Machine-learning estimates for materials that may not exist (not calculations)

When KBa2GaO4 [Pnma] is calculated with ML-HSE06 hybrid DFT, the estimated bandgap is 5.08 eV. When monoclinic GdIn7Nb8O32 [Pm, no. 6] is calculated with ML-HSE06 hybrid DFT, the estimated bandgap is 4.67 eV. We ran ML-HSE06 hybrid DFT on monoclinic In23Se28 [Cm, no. 8] and found that its estimated bandgap is 0.15 eV. We ran ML-HSE06 hybrid DFT on monoclinic Ir2O3F [P2_1, no. 4] and found that its estimated bandgap is 0.08 eV. When Ca2Hf7O16 [R-3] is calculated with ML-DD-RSH-CAM with spin-orbit coupling, the estimated bandgap is 7.28 eV. When rhombohedral CaBi2Sb2 [R-3m, no. 166] is calculated with ML-HSE06 hybrid DFT, the estimated bandgap is 0.00 eV. When orthorhombic Ra2Y2O5 [Cmcm, no. 63] is calculated with ML-HSE06 hybrid DFT, the estimated bandgap is 4.18 eV. We ran ML-HSE06 hybrid DFT on monoclinic Ba2Sr2I5N [P2_1/m, no. 11] and found that its estimated bandgap is 3.34 eV. We ran ML-HSE06 hybrid DFT on TiNiAs [P-62m] and found that its estimated bandgap is 0.00 eV. We ran ML-HSE06 hybrid DFT on monoclinic C12H32N2O9 [C2, no. 5] and found that its estimated bandgap is 6.86 eV. We ran ML-HSE06 hybrid DFT on rhombohedral ordered Mg0.5Zn0.5S0.5Se0.5 [R3m, no. 160] and found that its estimated bandgap is 3.13 eV. We ran ML-HSE06 hybrid DFT on monoclinic RbCrI3 [C2/c, no. 15] and found that its estimated bandgap is 2.44 eV. We ran ML-HSE06 hybrid DFT on orthorhombic KBaRaInTi4O12 [Amm2, no. 38] and found that its estimated bandgap is 3.72 eV. We ran ML-HSE06 hybrid DFT on monoclinic MnAlZrO5 [Cc, no. 9] and found that its estimated bandgap is 2.97 eV. When monoclinic W2I2SeS [P2_1/c, no. 14] is calculated with ML-GW (G0W0 from r²SCAN), the estimated bandgap is 1.57 eV. We ran ML-HSE06 hybrid DFT on tetragonal NH4KI2 [I4_1/amd, no. 141] and found that its estimated bandgap is 4.86 eV. When monoclinic Si4SbRhTe2 [P2/m, no. 10] is calculated with ML-HSE06 hybrid DFT, the estimated bandgap is 0.00 eV. We ran ML-HSE06 hybrid DFT on hexagonal Ca2PdRh3As4 [P-6, no. 174] and found that its estimated bandgap is 0.00 eV. We ran ML-HSE06 hybrid DFT on rhombohedral Mg2Zn3Hg4Te3Se6 [R-3, no. 148] and found that its estimated bandgap is 1.17 eV. When hexagonal W7SnSe16 [P-6m2, no. 187] is calculated with ML-HSE06+D3, the estimated bandgap is 0.13 eV. When Y4AuN3 [P63/mmc] is calculated with ML-HSE06 hybrid DFT, the estimated bandgap is 0.00 eV. When orthorhombic PdO2 [Pnma, no. 62] is calculated with ML-HSE06 hybrid DFT, the estimated bandgap is 1.84 eV. When orthorhombic PbBiSb [Cmce, no. 64] is calculated with ML-HSE06 hybrid DFT, the estimated bandgap is 0.00 eV. We ran ML-HSE06 hybrid DFT on Pd2Ir4Zn2C [I4/mmm] and found that its estimated bandgap is 0.00 eV.